Values estimated by a neural network for possibly hypothetical materials:

With ML-DFT-r2SCAN, we obtain for BaOs2AsBi [I4mm] a longitudinal speed of sound of 3.39 km/s. With ML-DFT-r2SCAN, we obtain for Ga2In3RhY3 [P-62m, #189] a longitudinal speed of sound of 4.70 km/s. Calculations on Mn2HfSi2 [I4/mmm, #139] with ML-DFT-r2SCAN yield a longitudinal speed of sound of 5.96 km/s. With ML-DFT-r2SCAN, we obtain for Zr3Y5N8 [R-3m, #166] a longitudinal speed of sound of 7.96 km/s. Calculations on Sn3Ti5Si [P63/mcm, #193] with ML-DFT-r2SCAN yield a longitudinal speed of sound of 6.03 km/s. With ML-DFT-r2SCAN, we obtain for Pt4LaSr [F-43m, #216] a longitudinal speed of sound of 3.92 km/s. With ML-DFT-r2SCAN, we obtain for AuCu2Mg3Y3 [P-62m, #189] a longitudinal speed of sound of 4.16 km/s. With ML-r2SCAN+U, we obtain for Al2Mn2O5 [Fm-3m] a longitudinal speed of sound of 8.06 km/s. Calculations on Hf6MnCu [I4/mmm] with ML-DFT-r2SCAN yield a longitudinal speed of sound of 3.91 km/s. Calculations on Fe8LaP5 [Pmmn, #59] with ML-DFT-r2SCAN yield a longitudinal speed of sound of 5.78 km/s. With ML-DFT-r2SCAN, we obtain for Pd5CaGe2 [Immm, #71] a longitudinal speed of sound of 4.55 km/s. With ML-DFT-r2SCAN, we obtain for Pt4CoIr [Pmma, #51] a longitudinal speed of sound of 4.54 km/s.